A fitted model's guesses (not calculations):

[ML-r2SCAN+rVV10] Sn16W8Si6.7O69.3 glass (remark: a learned potential made the glass): average bond distance = 1.919 Å
[ML-r2SCAN meta-GGA] TiFeSi glass (atomic ratio Ti:Fe:Si = 27:7:66) (remark: a learned potential made the glass): average bond distance = 2.607 Å
[ML-r2SCAN+rVV10] amorphous Zr78C17Hf5 oxide (remark: a learned potential made the glass): average bond distance = 2.069 Å
[ML-r2SCAN+rVV10] GeSiSe glass (atomic ratio Ge:Si:Se = 25:43:32) (remark: a learned potential made the glass): average bond distance = 2.386 Å
[ML-r2SCAN+rVV10] amorphous Sn34Te66 (remark: a learned potential made the glass): average bond distance = 2.920 Å
[ML-r2SCAN+rVV10] amorphous Al84Ge16 oxide (remark: a learned potential made the glass): average bond distance = 1.815 Å
[ML-r2SCAN meta-GGA] HfBC glass (atomic ratio Hf:B:C = 13:13:74) (remark: a learned potential made the glass): average bond distance = 1.979 Å
[ML-r2SCAN+rVV10] SbTeSe glass (atomic ratio Sb:Te:Se = 38:5:57) (remark: a learned potential made the glass): average bond distance = 2.662 Å
[ML-r2SCAN+rVV10] Zr16.6Ti8P4.7Al4O66.8 glass (remark: a learned potential made the glass): average bond distance = 2.000 Å
[ML-r2SCAN+rVV10] In37.3P2O60.8 glass (remark: a learned potential made the glass): average bond distance = 2.139 Å
[ML-r2SCAN+rVV10] Sc21.2Y18.8O60 glass (remark: a learned potential made the glass): average bond distance = 2.197 Å
[ML-r2SCAN meta-GGA] ZrFeB glass (atomic ratio Zr:Fe:B = 45:28:27) (remark: a learned potential made the glass): average bond distance = 2.743 Å